Every entry in this file is a machine-learned estimate of what the listed functional would return, not a calculated or measured result. Some random noise has been added.

Estimated HSE06 trapping energy (energy released when the neutral cluster binds one more neutral interstitial) for one Mo atom in an interstitial position attached to the vacancy-centred Mg3V cluster in germanium: 2.28 eV.
For reference, the estimated HSE06 binding energy (energy released when two neutral defects form a neutral pair) for Al at a site normally held by La next to Zn substituting for La in hexagonal La2O3 is about 0.7 eV.
For the Hf4CuSi4/Si(110) heterointerface hosting substitutional Mg on the Si site (remark: an idealized interface), we find the estimated r2SCAN best-site segregation energy (interface minus semiconductor interior) to be about -2.67 eV.
Here the pair binding energy (energy of the isolated neutral defects minus that of the neutral pair) for a pair of adjacent defects in silicon comprising the F_Si substitutional defect and Sc on a host lattice site is given by estimated HSE06 as about 3.5 eV.
For the 1NN complex of an interstitial Ag atom with Hf on the Ge sublattice in SiGe (F-43m), the estimated HSE06 pairing energy (isolated neutral defects minus neutral pair, positive if bound) is about 2.0 eV.
Property: relaxed separation work (lower of the values for leaving the impurity on the film or on the substrate); system: the interface between Nb(110) and SrO-ended cubic perovskite-type SrTiO3(001) containing S at 1/2 monolayer coverage (remark: not checked against measurements); estimated r2SCAN value: 0.44 J/m2.
In the case of Pd on the B sublattice adjacent to a vacancy on the B sublattice in zinc-blende BAs, the neutral-state binding energy from estimated HSE06 is 3.0 eV.
Estimated HSE06 predicts the pair binding strength (energy by which the neutral pair lies below its separate neutral constituents) for interstitial N as a nearest neighbour of the Re-on-Ge substitution in SiGe (F-43m) to be 2.1 eV.
The estimated r2SCAN value of the bulk-to-interface transfer energy (dopant energy at the best interface site minus that in the semiconductor) for Al on the Si sublattice at the junction of PtZn (relaxed from COD 1522602) and Si(001) (remark: an idealized interface) is -1.8 eV.
Note on one Sb atom in place of a host Si atom at the interface of Si(110) with an overlayer of Ir2Si (remark: an idealized interface): segregation energy (energy change on moving the dopant from inside the semiconductor to its most stable interface site) with estimated r2SCAN is -0.6 eV.
With estimated r2SCAN, the relaxed work of separation (cost per unit area of detaching the film, with the impurity on the more favourable face) for Au(111) on SrMoO4(001) (scheelite structure) with H impurities at 1.4e15 cm⁻² where the two meet (remark: not checked against measurements) is 0.06 J/m2.
Estimated HSE06 predicts the pairing energy (isolated neutral defects minus neutral pair, positive if bound) for the F monovacancy adjacent to the Si_Ca substitutional defect in fluorite CaF2 to be about -1.1 eV.
Estimated binding energy (neutral pair relative to its separate neutral parts, positive if bound) for As substituting for Ge and the Cu-on-Ge substitution in adjacent positions in the SiGe lattice (estimated HSE06): 0.6 eV.
In the case of PtCoO2(11-20) (delafossite structure) coated with W(110), with Zr at 13.0 atoms per nm² at the boundary (remark: not checked against measurements), the relaxed work of separation (impurity left on the energetically preferred surface) from estimated r2SCAN is 3.9 J/m2.
We consider an interface holding S at a dose of 9.0e14 cm^-2 between Na(110) and N-ended tungsten carbide-type TaN(0001) (remark: this method has passed no lab check, and failed one on pairs that react), for which the estimated r2SCAN+rVV10 work of separation (relaxed, with the impurity staying on whichever surface gives the lower energy) is 0.4 J/m².
